ML estimates for real and hypothetical materials (not simulated directly):

ML-r2SCAN+rVV10 run on amorphous Hf74Si21Ti5 oxide (remark: a learned potential made the glass) finished: Young modulus = 125 GPa
ML-r2SCAN+rVV10 run on amorphous indium-germanium-antimony (24 at.% In, 20 at.% Ge and 56 at.% Sb) (remark: a learned potential made the glass) finished: Young modulus = 41.4 GPa
ML-r2SCAN+rVV10 run on amorphous aluminum-phosphorus (58 at.% Al and 42 at.% P, 2.417 g/cc) (remark: a learned potential made the glass) finished: Young modulus = 96 GPa
ML-r2SCAN+rVV10 run on amorphous Si-La-B-Zr-O (cation ratio Si:La:B:Zr = 52:41:4:3) (remark: a learned potential made the glass) finished: Young modulus = 74 GPa
ML-r2SCAN+rVV10 run on amorphous Sn-Ge-In-O (cation ratio Sn:Ge:In = 52:29:19) (remark: a learned potential made the glass) finished: Young modulus = 107 GPa
ML-r2SCAN+rVV10 run on amorphous Sn-Si-In-O (cation ratio Sn:Si:In = 56:35:9) (remark: a learned potential made the glass) finished: Young modulus = 93 GPa
ML-r2SCAN+rVV10 run on amorphous Y₃₃.₂Ca₉.₉O₅₁.₂N₅.₇ (remark: a learned potential made the glass) finished: Young modulus = 98 GPa
ML-r2SCAN+rVV10 run on amorphous NbB (2.318 g/cc) (remark: a learned potential made the glass) finished: Young modulus = 267 GPa